Learned estimates of DFT results for possibly hypothetical materials

At the ML-r2SCAN+U level, BaV2O6 [P-1] shows a spontaneous magnetization of 0.006 T.